# Machine-learning estimates for possibly hypothetical materials

[ML-r²SCAN] BaGeP2 (I-42d): m_h* = 0.40 m_e